Estimated by a model fitted to DFT

ML-estimated r2SCAN predicts that S diffusing interstitially in zirconium(IV) silicate [I4₁/amd] (zircon-type, q=0) has a migration barrier of 0.41 eV.
ML-estimated HSE06 predicts that diffusion of the Zr_Si-V_Si complex in carborundum [P6₃mc] (4H, q=0) has a migration barrier of 5.94 eV.
ML-r2SCAN predicts that Na migration by the vacancy mechanism in NiSi2 [Fm-3m] (fluorite-type, on Si's site, paired with a vacancy of Si) has a migration barrier of 2.07 eV.
ML-r2SCAN predicts that diffusion of the Se_O-V_O complex in hafnium(IV) oxide [Pca2₁] (polar orthorhombic, q=+2) has a migration barrier of 1.93 eV.
estimated r2SCAN gives W diffusing interstitially in yttrium aluminium garnet [Ia3̄d] (garnet, q=+6) a migration barrier of 2.11 eV.
surrogate r2SCAN gives Ag diffusing interstitially in ordered Si₀.₅Ge₀.₅ [F4̄3m] (ordered zinc-blende, q=0) a migration barrier of 0.49 eV.
estimated r2SCAN gives Cu diffusing interstitially in disilicon dinitride oxide [Cmc2₁] (orthorhombic, q=+2) a migration barrier of 0.43 eV.
surrogate HSE06 gives Cr migration by the interstitial mechanism in ZnTe [F-43m] (zinc-blende, charge +3) a migration barrier of 1.11 eV.
ML-predicted HSE06 predicts that Sb migration by the interstitial mechanism in Al2O3 [R-3c] (corundum, charge +3) has a migration barrier of 2.91 eV.
estimated HSE06 gives diffusion of the S_As-V_As complex in aluminium arsenide (q=-1) a migration barrier of 2.65 eV.
ML-estimated r2SCAN predicts that Ni migration by the vacancy mechanism in GaP [F-43m] (zinc-blende, on Ga's site, paired with a vacancy of Ga, charge -2) has a migration barrier of 2.15 eV.
ML-r2SCAN gives diffusion of the Ni_Si-V_Si complex in elemental silicon (q=0) a migration barrier of 1.21 eV.